Learned estimates of DFT results for materials that may not exist (not simulated directly):

Within ML-DFT-r2SCAN, LiPN2 in P-3, no. 147 is found to have a m_e* of 0.95 mₑ. RbLi(NO3)2 in P21 was studied in ML-DFT-r2SCAN, where its m_e* equals 9.7 mₑ. CrCl2F in C2/m, no. 12 was studied in ML-r²SCAN+rVV10, where its m_e* equals 3.4 mₑ. Ba2CoTeO6 in C2/m, no. 12 was studied in ML-r²SCAN+U, where its m_e* equals 0.49 mₑ. Within ML-DFT-r2SCAN, strontium silver tin sulfide (SrAg2SnS4) in I222, no. 23 is found to have a m_e* of 0.274 mₑ. Within ML-DFT-r2SCAN, cesium lithium phosphide (Cs2LiP) in P1, no. 1 is found to have a m_e* of 0.34 mₑ. Within ML-DFT-r2SCAN, Ga16RhSn7O32 in Cm is found to have a m_e* of 5.3 mₑ. Within ML-r²SCAN+U, Ti3Fe4Ag6Mo2O21 in P1 is found to have a m_e* of 5.2 mₑ. Within ML-r²SCAN+U, magnesium zinc cobalt fluoride (MgZn2Co3F18) in P-1, no. 2 is found to have a m_e* of 27.5 mₑ. Within ML-DFT-r2SCAN, terbium hafnium titanium oxide (Tb2HfTiO7) in Pbcn, no. 60 is found to have a m_e* of 5.4 mₑ. Within ML-DFT-r2SCAN, lanthanum cadmium dysprosium sulfide (La3CdDyS7) in P63, no. 173 is found to have a m_e* of 1.47 mₑ. Mg2P2Se6 in C2/m, no. 12 was studied in ML-r²SCAN+rVV10, where its m_e* equals 0.56 mₑ. Within ML-DFT-r2SCAN, lanthanum yttrium aluminum oxide (LaYAl2O6) in Imm2, no. 44 is found to have a m_e* of 0.85 mₑ. Bi(MnO3)F in P21/m, no. 11 was studied in ML-DFT-r2SCAN, where its m_e* equals 1.52 mₑ. Within ML-DFT-r2SCAN, AgCuSb2S4 in Pmc21, no. 26 is found to have a m_e* of 0.49 mₑ. Within ML-r²SCAN, without spin-orbit coupling, over all directions, Tl3TaTe4 in I-43m is found to have a m_e* of 0.91 mₑ. cesium neptunium chloride (Cs3Np2Cl9) in R-3c, no. 167 was studied in ML-r²SCAN+U+rVV10, where its m_e* equals 21.5 mₑ. Within ML-r²SCAN+rVV10, K2SeS2O2 in C2/m, no. 12 is found to have a m_e* of 0.79 mₑ. LuLi(CO3)2 in C2/c, no. 15 was studied in ML-DFT-r2SCAN, where its m_e* equals 1.70 mₑ. Cs3LaY2Se6 in C2/m was studied in ML-r²SCAN+rVV10, where its m_e* equals 0.53 mₑ. Within ML-DFT-r2SCAN, rubidium gallium selenide (RbGa5Se8) in Pmmn, no. 59 is found to have a m_e* of 0.261 mₑ. Within ML-DFT-r2SCAN, K3LaTiNiOF12 in P21, no. 4 is found to have a m_e* of 23.3 mₑ. Within ML-DFT-r2SCAN, Li3Ga7Ge6N16 in P63, no. 173 is found to have a m_e* of 0.254 mₑ. RbDyP2O7 in P21/c, no. 14 was studied in ML-DFT-r2SCAN, where its m_e* equals 0.54 mₑ.